Values estimated by a neural network for materials that may not exist:

Calculations on the Co–Mg exchange defect in MgCo6Zn6 [#71] (charge: 0) with ML-r2SCAN yield a formation energy of a close antisite pair of 0.84 eV.

Calculations on Sc4Se5O [F222] with ML-r2SCAN+rVV10 yield a predicted electronic band gap of 0.76 eV.

With ML-r2SCAN+rVV10, we obtain for KNa2CuAgAuAs2 [P-1] an average electron effective mass of 0.274 mₑ.

With ML-r2SCAN+U, we obtain for Tl4MoF7 [#12] a bulk modulus K of 23.4 GPa.

With ML-r2SCAN, we obtain for Cu2In2SiS6 [#9] a bulk modulus K of 52 GPa.

With ML-r2SCAN, we obtain for Sr5Mg14Sn3Te18 [#64] (T = 300 K) a κ_lat without phonon-isotope scattering of 0.88 W/mK.

Calculations on a neutral vacancy on the Tc sublattice (V_Tc) in NaBiReTcO6 [#146] (technetium chemical potential at its upper limit) with ML-r2SCAN yield an energy of formation of 1.87 eV.

With ML-r2SCAN with HSE06's shift, we obtain for amorphous B42Si32Y26 oxide (remark: a learned potential made the glass; this method failed a lab check) a predicted Tauc gap of 6.69 eV.